These calculated values have been blurred a little, so none is exact.

With exchange and correlation described by approximate HSE06, the charge-state transition level (0/1+) referenced to the VBM for a silicon monovacancy in Si2N2O (Cmc2_1) (remark: a lower state of v_Si(+1) may be missing; v_Si can rearrange into a lower defect) is about 1.28 eV.
Based on approximate r2SCAN, the charge-state transition level (1-/0) referenced to the VBM for substitutional scandium on the zirconium site in m-ZrO2 is estimated at 0.3 eV.
For a gallium monovacancy in InGaZnO4 (P2/m, modeled as an ordered alloy) (remark: the host may rearrange around v_Ga(0); v_Ga can rearrange into a lower defect), approximate HSE06 gives the charge-state transition level (3-/0) referenced to the VBM as about 2.09 eV.
Approximate r2SCAN predicts the charge-state transition level (4-/1-) referenced to the VBM for a hafnium monovacancy in baddeleyite-type HfO2 (remark: the host may rearrange around v_Hf(-1); v_Hf(-4) may not be converged) to be about 0.68 eV.
Estimated charge-state transition level (3+/4+) referenced to the VBM for a complex of an oxygen monovacancy and an oxygen monovacancy in cubic Sc2O3 (Ia-3) (approximate HSE06): 2.76 eV.
Note that the approximate HSE06 charge-state transition level (1-/0) referenced to the VBM for a complex of substitutional yttrium on the hafnium site and an oxygen monovacancy in monoclinic HfO2 (P2_1/c) is about 4.21 eV.
Our approximate HSE06 estimate of the charge-state transition level (2-/0) referenced to the VBM for a complex of substitutional aluminum on the titanium site and substitutional sodium on the strontium site in tetragonal SrTiO3 (remark: sensitive to the host's soft mode; the perfect host can distort, which the reference lacks; the host may rearrange around Al_Ti–Na_Sr(0)) is 1.02 eV.
The table lists the approximate r2SCAN charge-state transition level (2-/1-) referenced to the VBM for Zr vacancy in HfZrO4 (Pc, an ordered alloy) (remark: the host may rearrange around v_Zr(-1); v_Zr can rearrange into a lower defect) as 0.84 eV.
